Approximate values: calculated results with some random noise added.

Our approximate r2SCAN+rVV10 with HSE06 band edges estimate of the conduction offset (film less substrate) for lanthanum lutetium oxide (111) grown on aluminum nitride (10-10) is about 0.46 eV.
We consider P21/m HfSe3(001) on P-4m2 Ga2AsP(001) [zincblende (100)], for which the approximate r2SCAN+rVV10 with HSE06 band edges conduction offset (film less substrate) is -1.22 eV.
For a system consisting of magnesium silicon nitride (120) grown on BaAgSb (10-12), the approximate r2SCAN+rVV10 with HSE06 band edges conduction offset (film less substrate) is about 2.04 eV.
The conduction offset (film less substrate) for Fm-3m RbI(100) on R-3c LaAlO3(11-20), according to approximate r2SCAN+rVV10 with HSE06 band edges, is 0.44 eV.
[approximate r2SCAN+rVV10 with HSE06 band edges] The conduction offset (film less substrate) for tin selenide (010) [Cmcm] grown on ruthenium diantimonide (101) is about -0.53 eV.
For Ca3Ti2O7 (100) grown on Ga2AsP (001) [zincblende (100)], the conduction offset (film less substrate) expected from approximate r2SCAN+rVV10 with HSE06 band edges is about -0.91 eV.
According to approximate r2SCAN+rVV10 with HSE06 band edges, the conduction offset (film less substrate) for lithium telluride (110) grown on gadolinium oxide (110) (remark: 4f levels left out) equals about 0.0 eV.
For the conduction offset (film less substrate) of Bi2Te2S (0001) grown on germanium selenide (001), approximate r2SCAN+rVV10 with HSE06 band edges yields about -1.8 eV.
The approximate r2SCAN+rVV10 with HSE06 band edges data give the conduction offset (film less substrate) for F-43m SiC(110) on Fddd InOF(101) as about 0.36 eV.
The approximate r2SCAN+rVV10 with HSE06 band edges conduction offset (film less substrate) for tin disulfide (0001) grown on Ge4As2Te7 (0001) is about -0.33 eV.
Our approximate r2SCAN+rVV10 with HSE06 band edges estimate of the conduction offset (film less substrate) for Fm-3m MgSe(100) on P213 ZrOS(110) is about 0.2 eV.
The approximate r2SCAN+rVV10 with HSE06 band edges prediction for the conduction offset (film less substrate) of magnesium germanium nitride (010) grown on AlGa3N4 (010) [wurtzite (11-20)] is about 0.50 eV.
According to approximate r2SCAN+rVV10 with HSE06 band edges, the conduction offset (film less substrate) for cubic cadmium sulfide (100) grown on zinc diphosphide (001) equals -1.06 eV.
